Learned estimates of DFT results for materials that may not exist (not calculations)

With ML-HSE06 hybrid DFT, we obtain for BeNbO6Ru (space group P42nm, no. 102) a predicted band gap of 1.88 eV.
With ML-DD-r²SCANH with spin-orbit coupling, we obtain for HgMgP4Sn2 (space group I-4, no. 82) a predicted band gap of 1.36 eV.